Estimates, from a fitted model

Table. ML-estimated Poisson's ratio.
Ca2LiCoO2 (P42/mnm), 0.28
Ce0.96Cl0.04, 0.24
Ti3TeMg8, 0.24
rhombohedral gallium iron fluoride (Ga0.97Fe0.03F3) (#167), 0.08
niobium vanadium phosphide (NbVP), 0.27
VCoNi intermetallic, 0.31
Ti0.94Si0.06N0.93, 0.23
indium lithium fluoride (InLi3F6), 0.26
cubic Sc2V8C9N (#225), 0.21
rhenium fluoride (ReF4), 0.28
Ca2CrPO6, 0.27
cerium holmium niobium oxide (Ce2HoNbO7), 0.29
Mg0.1Cd0.9, 0.34
Li2N3Ta2Ti2Zr3, 0.26
orthorhombic strontium oxide (Sr3O) (#62), 0.30
rubidium tantalum nitride (RbTaN2), 0.31
tungsten molybdenum sulfide (WMo2S6), 0.22
barium dysprosium aluminum oxide (BaDy2Al2O7), 0.25
strontium manganese sodium nitride (Sr8Mn2NaN8), 0.27
tetragonal SmMn2Pb2 intermetallic (#139), 0.28
cubic vanadium antimonide (VSb) (#225), 0.25
Ca0.42Ni4Sb7.96Sn4.04, 0.27
Eu0.8K0.2Mn2As2, 0.24
gadolinium strontium iron oxide (Gd2SrFe2O7), 0.30